Machine-learning estimates for real and hypothetical materials (not first-principles results).

compound	symmetry	method	vibrational free energy (200 K) [meV/atom]
monoclinic NaMg3SbO6	C2, monoclinic	ML-r2SCAN+U	63.2
tetragonal Nd2RbO2	I4/mmm, tetragonal	ML-r2SCAN meta-GGA	7.7
PtPdCa2	P21/m	ML-r2SCAN meta-GGA	-7.9
rhombohedral LiBa3TaS6	R-3c, rhombohedral	ML-r2SCAN+rVV10	5.2
TbI3	Cmcm	ML-r2SCAN+rVV10	-28.7
rhombohedral Ca4LaPuCo2Au4	R3m, rhombohedral	ML-r2SCAN meta-GGA	-16.9
monoclinic CoYSc2O6	P2_1/c, monoclinic	ML-r2SCAN+U	61.4
cubic Y2MgO4	Fd-3m, cubic	ML-r2SCAN+U	51.6
NaAuI4	P21/c	ML-r2SCAN+rVV10	-30.9
tetragonal Sc5ZnTe4	I4/m, tetragonal	ML-r2SCAN meta-GGA	0.0
rhombohedral beryllium titanate (BeTiO3)	R3c, rhombohedral	ML-r2SCAN meta-GGA	82.4
C6H6KAuO4	Cmcm	ML-r2SCAN+rVV10	169.8
monoclinic Mg2SnPtRh3I7	C2/c, monoclinic	ML-r2SCAN+rVV10	-13.3
tetragonal TaO(NO4)	P4/n, tetragonal	ML-r2SCAN meta-GGA	83.3
monoclinic K8Cu5O10	Cm, monoclinic	ML-r2SCAN meta-GGA	29.4
Hf3MnIr4Pt4O24	P-1	ML-r2SCAN+U	61.8
NbO(AsO4)	Pna21	ML-r2SCAN meta-GGA	64.7
orthorhombic chromium trioxide (CrO3)	P2_12_12_1, orthorhombic	ML-r2SCAN meta-GGA	66.6
trigonal AsTe3	P-3, trigonal	ML-r2SCAN meta-GGA	-25.3
orthorhombic AgMnTiO4	Imma, orthorhombic	ML-r2SCAN+U	48.8
rhombohedral Ag6UO6	R-3m, rhombohedral	ML-r2SCAN meta-GGA	15.8
monoclinic TiSnSe4	P2/m, monoclinic	ML-r2SCAN+rVV10	-3.4
orthorhombic K4U2V2B2O13	Cmcm, orthorhombic	ML-r2SCAN+U	58.1
tetragonal Ca2ZnS2F2	P-4m2, tetragonal	ML-r2SCAN meta-GGA	25.4